Approximate values from a learned model for materials that may not exist (not first-principles results).

Calculations on the titanium(11-21) surface (P6₃/mmc) with an ML model of the study of adsorption in HSE06+D4 (starting from r²SCAN's structures) yield an oxygen adsorption energy E_ads at the HSE06-D4 level of -3.88 eV.

With ML-HSE06, we obtain for Zr2AtI5 (Amm2) an estimated energy band gap of 0.52 eV.

Calculations on Ca₂BiZrO₆ (R3) with ML-r2SCAN yield an estimated energy band gap of 0.40 eV.

Calculations on a neutral phosphorus vacancy in CuDyO(PO₄) (Pnma) (P-rich conditions) with ML-r2SCAN yield an E_f of 12.72 eV.

With ML-r2SCAN, we obtain for NaLiIn₂S₄O₁₂ (Pnma) a hole effective mass of 5.2 m0.

Calculations on SrSc₄Pd₅ (P4/mmm) with ML-r2SCAN yield an average linear thermal expansivity at room temperature of 13.5 10⁻⁶/K.

Calculations on a crystalline Pd₃ZrC₄ gate on amorphous HfSiO₄ with ML-r2SCAN (remark: a learned potential made the glass; this method failed a lab check) yield an EWF of 4.38 eV.

Calculations on Al3Ga5Sb2Au8 (Fm-3m) with ML-r2SCAN yield an intraband plasma frequency of 5.49 eV.

Calculations on ML MoSe₂ covered by amorphous Ga₀.₈Al₀.₂O₁.₅ with ML-r²SCAN with hybrid band edges (remark: a learned potential made the glass; this method failed a lab check) yield a ΔEc (Ga₀.₈Al₀.₂O₁.₅ relative to MoSe₂) of 0.01 eV.

With ML-r²SCAN+rVV10, we obtain for K₆AtCl₅ (C2/m) a formation energy per atom of -2.15 eV per atom.

With ML-r2SCAN, we obtain for BaLa₁₀Ir₅Pd₂ (P6₃/mcm) a formation energy per atom of -0.70 eV per atom.

Calculations on Rb3VOF5 (I4mm) with ML-r²SCAN+U yield a CBM effective mass of 16.2 m0.

With ML-r2SCAN, we obtain for Ti₅CoSb₃ (P6₃/mcm) a formation energy per atom of -0.52 eV per atom.

With ML-r²SCAN with hybrid band edges, we obtain for amorphous Hf0.7Nb0.3O2.15 on GaN (remark: a learned potential made the glass; this method failed a lab check) a ΔEc (Hf₀.₇Nb₀.₃O₂.₁₅ relative to GaN) of 1.22 eV.

With ML-r2SCAN, we obtain for the ZrYSi(001) surface (Pnma) a work function of 3.20 eV.

With ML-r²SCAN with HSE06 band edges, we obtain for aluminum-site magnesium in aluminum vanadate (I-4) (remark: further charges may be stable) an acceptor ionization energy (0/-1) of 1.75 eV.

With ML-r²SCAN+rVV10, we obtain for the PbF₂(110) (fluorite structure)/Ag(001) interface (remark: this method failed a lab check) a work of separation (WoS) of 0.48 J/m2.

With ML-r2SCAN, we obtain for the (10-14) surface of OsPd8Ru3 (R-3m) a H adsorption energy (r2SCAN) of -0.75 eV.

Calculations on the Hf₈MoCr₂(112) surface (C2/m) with ML-r2SCAN yield a work function of 4.14 eV.

Calculations on non-crystalline Zn₀.₇Y₀.₃O₀.₈₃₆N₀.₂₀₉ with ML-r²SCAN+rVV10 (remark: a learned potential made the glass) yield an energy of formation from the elements of -2.01 eV per atom.

Calculations on Cs12MnIr3F28 (Immm) (at 300 K) with ML-r2SCAN yield a κL (isotopically pure) of 0.48 W m-1 K-1.

With ML-HSE06 + spin-orbit coupling, we obtain for Al0.6875Ga0.3125As0.25P0.625Sb0.125/In0.125Al0.875P0.625Sb0.375 on GaAs(001) (remark: this method failed a lab check) a conduction band step from Al₀.₆₈₇₅Ga₀.₃₁₂₅As₀.₂₅P₀.₆₂₅Sb₀.₁₂₅ to In₀.₁₂₅Al₀.₈₇₅P₀.₆₂₅Sb₀.₃₇₅ of 0.02 eV.

Calculations on Ba₄Sr₅Zn₂ (P2/m) with ML-r2SCAN yield a bulk modulus K of 11.7 GPa.

Calculations on the β-Al₀.₅In₀.₂₅Ga₁.₂₅O₃/β-AlGaO₃ heterojunction grown on β-AlGaO₃(−201) with an ML model of a dielectric-dependent hybrid + spin-orbit coupling (remark: this method failed a lab check) yield a valence band step from β-AlGaO₃ to β-Al₀.₅In₀.₂₅Ga₁.₂₅O₃ of 0.43 eV.